Predictions of a model fitted to DFT for known or invented materials:

La7AlIn2Si4O22 (P2/m) by ML-HSE06 -> estimated bandgap 3.9 eV
AgBr (Fm-3m) by ML-HSE06 -> estimated bandgap 1.9 eV
RbAgS (Cmcm) by ML-HSE06 -> estimated bandgap 3.0 eV
Ba3B6O11(OH)2 (R-3c) by ML-HSE06 -> estimated bandgap 6.4 eV